A fitted model's guesses for materials that may not exist (not first-principles results):

## CsLuCdTe3 in Cmcm, Sm on Lu's site, in the growth that favours it most
ML-r2SCAN+rVV10 with HSE06 band edges results
remark: further charges may be stable
defect formation energy with E$_F$ halfway between the VBM and CBM: -0.02 eV

## Zn4BeSe5 in I-4, interstitial Al
an ML model of the study of a defect (r2SCAN+rVV10, against HSE06's band edges) results
remark: further charges may be stable
E$_{form}$ (mid-gap Fermi level, growth conditions favoring the defect): 2.95 eV